crystal & symmetry & case & method & remark & result \\
\hline
MnScZr$_3$N$_5$ & No. 8 & neutral nitrogen vacancy (V$_{\mathrm{N}}$), nitrogen-rich environment & ML-r²SCAN & - & formation energy 3.0 eV \\
In$_2$AsP & No. 160 & single As ↔ In site swap, charge: 0 & ML-r2SCAN+rVV10 & - & energy to exchange two nearby atoms 3.0 eV \\
Tm4MgZn2O9 & P3m1 & (11-20) surface, from the bulk band edges & ML-HSE06 & 4f levels left out & ionization potential 6.0 eV \\
CoBi & P63/mmc & Bi and Co on each other's sites, charge: 0 & ML-r²SCAN & - & energy to exchange two nearby atoms 3.2 eV \\
TiSnSe$_6$ & No. 12 & - & ML-r2SCAN+rVV10 & - & shear modulus 17 GPa \\
melt-quenched amorphous Si$_{0.28}$Sb$_{0.49}$Te$_{0.23}$ & - & - & ML-r2SCAN with HSE06's shift & a learned potential made the glass; this method failed a lab check & estimated Tauc gap 0.4 eV \\
Pu2Si & Fddd & (101) surface & ML-r²SCAN & - & work function 2.9 eV \\
Fddd Ag$_2$SO$_4$(011) on Ia$\bar{3}$ Lu$_2$O$_3$(110) & - & - & ML-r2SCAN+rVV10 with HSE06 band edges & - & valence offset (film less substrate) 0.2 eV \\
PbBe$_3$Al$_2$O$_7$ & No. 186 & neutral oxygen vacancy (V$_{\mathrm{O}}$), oxygen-rich environment & ML-r²SCAN & - & formation energy 6.7 eV \\
Ca$_2$Ga$_2$O$_5$ & No. 46 & antisite gallium on the calcium sublattice (Ga$_{\mathrm{Ca}}$), in the growth environment that most promotes this defect & ML-r2SCAN with HSE06 band edges & further charges may be stable & formation energy with Fermi level in mid gap 0.9 eV \\
TiN(110) covered by CuZn(110) & - & - & ML-r2SCAN+rVV10 & this method failed a lab check & work of separation 2.7 J/m² \\
Fm$\bar{3}$m PbS(100) covered by Cmcm ScGe(010) & - & - & ML-r2SCAN+rVV10 with HSE06 band edges & this method failed a lab check & electron barrier -0.5 eV \\
KH$_7$C$_3$O$_3$ & No. 12 & single K ↔ C site swap, charge: 0 & ML-r²SCAN & - & energy to exchange two nearby atoms 4.4 eV \\
La$_2$HfSe$_5$ & No. 62 & - & ML-r2SCAN, quasi-harmonic to first order & - & mean linear thermal expansion at 300 K by r2SCAN 13 10⁻⁶/K \\
a-Fe$_{0.77}$B$_{0.18}$P$_{0.05}$ & - & - & ML-r²SCAN & a learned potential made the glass & density 7.2 g/cm³ \\
Im-3m Fe(100) on R-3m KErS2(10-14) & - & - & ML-r2SCAN+rVV10 & this method failed a lab check & work of separation 1.1 J/m² \\